Machine-learning estimates, not calculations

We ran ML-r2SCAN+rVV10 on a Pm-3m K3OI(110)/Ia-3 Ho2O3(110) junction and found that its work of separation is 0.5 J/m².